Within ML-HSE06, a Ni dopant on an Al site (NiAl) in AlF3 (space group R-3c) (remark: further charges may be stable) is found to have a charge-state transition level (0/-) under the CBM of 6.29 eV.
A C dopant on an As site (CAs) in Mg2Ge2AsP3 (space group C2) was studied in ML-HSE06 (remark: further charges may be stable), where its charge-state transition level (0/-) under the CBM equals 1.85 eV.
A Mg dopant on an Al site (MgAl) in Cu2Al2Te3S (space group C2) was studied in ML-r²SCAN+rVV10 with HSE06 band edges (remark: further charges may be stable), where its charge-state transition level (0/-) under the CBM equals 2.04 eV.
A Te dopant on a Br site (TeBr) in Nb3SBr7 (space group P3m1) was studied in ML-HSE06 (remark: further charges may be stable), where its charge-state transition level (0/-) under the CBM equals 0.56 eV.
Within ML-HSE06, a Li dopant on a Sr site (LiSr) in SrO (space group Fm-3m) (remark: further charges may be stable) is found to have a charge-state transition level (0/-) under the CBM of 4.01 eV.
Within ML-DD-RSH-CAM, a Nb dopant on a Zr site (NbZr) in ordered Hf0.75Zr0.25O2 (space group P-1) (remark: further charges may be stable) is found to have a charge-state transition level (0/-) under the CBM of 1.54 eV.
A Cr dopant on a Sc site (CrSc) in ordered Sc0.5Al0.5N (space group Pmc2_1) was studied in ML-HSE06 (remark: further charges may be stable), where its charge-state transition level (0/-) under the CBM equals 1.17 eV.
Within ML-r²SCAN+rVV10 with HSE06 band edges, a Br dopant on a Se site (BrSe) in CsAs2Se3 (space group Pnma) (remark: further charges may be stable) is found to have a charge-state transition level (0/-) under the CBM of 0.74 eV.